In place of calculations or measurements, all entries below give a machine-learned model's estimate of what the named method would yield. Some random noise has been added.

Entry for the Rh (111)/MgO (110) junction incorporating a sheet density of 1.2e15 silicon atoms per cm² (remark: not checked against measurements): estimated r2SCAN work of separation = 2.0 J m⁻².
The estimated r2SCAN number for the relaxed film-substrate work of separation of an overlayer of Pd (001) on VB (101) with sulfur at 0.56 monolayer coverage at the buried interface (remark: not checked against measurements) is 1.3 J m⁻².
Estimated r2SCAN predicts the relaxed work of separation for Sr (001) on Ti-ended TiB<sub>2</sub> (0001) with 5.4 atoms/nm² of silicon where the two meet (remark: not checked against measurements) to be 2.6 J m⁻².
The relaxed work of separation obtained with estimated r2SCAN+rVV10 for Ta (110) on Ni<sub>2</sub>Si (100) with boron at a dose of 5.2e14 cm^-2 trapped beneath the film (remark: this method has passed no lab check, and failed one on pairs that react) is 4.9 J m⁻².
The predicted work of separation (relaxed, with the impurity staying on whichever surface gives the lower energy) for Ba (110) deposited over a sheet density of 4.6e14 carbon atoms per cm² on Ta<sub>2</sub>Si (112) (remark: not checked against measurements), using estimated r2SCAN, is 2.1 J m⁻².
The estimated r2SCAN+rVV10 number for the relaxed work of adhesion of a film of Ta (110) on TiB (101) with 4.3e14 atoms/cm² of nitrogen at the interface (remark: this method has passed no lab check, and failed one on pairs that react) is 4.0 J m⁻².
The entry for In (101) bonded to LiNbO<sub>3</sub> (11-20) with phosphorus at 4.3 atoms per nm² in between (remark: not checked against measurements) records the estimated r2SCAN work of separation (relaxed separated slabs minus the joined interface, per unit area, with the impurity on its preferred side) as 0.5 J m⁻².
For Ir (001) on Bi<sub>2</sub>O<sub>3</sub> (010) with a sheet density of 3.3e14 hydrogen atoms per cm² trapped beneath the film (remark: this method failed a lab check: a work of adhesion's change between two substrates), the estimated r2SCAN+rVV10 work of separation after relaxation is 1.3 J m⁻².
The estimated r2SCAN value of the relaxed work of adhesion for an interface holding 1.0e15 atoms/cm² of silicon between RuAl (110) and β-gallia-structured Al<sub>2</sub>O<sub>3</sub> (100) (remark: not checked against measurements) is 0.2 J m⁻².
Using estimated r2SCAN+rVV10, we find that the relaxed film-substrate work of separation for the Ag (111)/WB (112) interface after the addition of a sheet density of 5.2e14 carbon atoms per cm² (remark: this method has passed no lab check, and failed one on pairs that react) is 1.8 J m⁻².
In this work, the interfacial work of separation for the interface between RuAl (110) and VC (110) containing hydrogen at a dose of 1.4e15 cm^-2 (remark: not checked against measurements) at the estimated r2SCAN level is 2.10 J m⁻².
This section concerns NiAl (110) on VSi<sub>2</sub> (11-21) with silicon at a dose of 8.6e14 cm^-2 between them (remark: not checked against measurements), whose relaxed film-substrate work of separation in estimated r2SCAN is 1.93 J m⁻².
